Approximate values from a learned model for materials that may not exist (not simulated directly):

| crystal | symmetry | theory | vibrational free energy (100 K) [meV/atom] |
|---|---|---|---|
| Ag₂TeO₃ | P2₁/c | ML-r2SCAN meta-GGA | 36.8 |
| Sn(SeO3)2 | Pa-3 | ML-r2SCAN meta-GGA | 67.5 |
| Zn₃Bi₂ | P-3m1 | ML-r2SCAN+rVV10 | 5.1 |
| alpha-BaZrF₆ | - | ML-r2SCAN meta-GGA | 44.6 |
| Ca₂TiO₄ | Fd-3m | ML-r2SCAN+U | 64.4 |
| AgTbS₂ | Pnma | ML-r2SCAN meta-GGA | 22.2 |
| MgTa₂S₆ | Pbcn | ML-r2SCAN meta-GGA | 40.1 |
| SrAcO₂F | P2₁/m | ML-r2SCAN meta-GGA | 38.6 |
| SrZnAsF | P4/nmm | ML-r2SCAN meta-GGA | 26.2 |
| Sc₂TeS₄ | I4/m | ML-r2SCAN+rVV10 | 34.7 |
| Sr2FePdO6 | R-3 | ML-r2SCAN+U | 50.8 |
| NaCrTiO₄ | P2₁/m | ML-r2SCAN meta-GGA | 69.1 |
| BaSr₃Mn₄O₁₂ | R-3m | ML-r2SCAN meta-GGA | 62.2 |
| CaAsS₂ | P-1 | ML-r2SCAN meta-GGA | 31.4 |
| Sc₂In₂GeSe₈ | R3 | ML-r2SCAN meta-GGA | 20.3 |
| Nd3ZnGaS7 | P63 | ML-r2SCAN meta-GGA | 31.6 |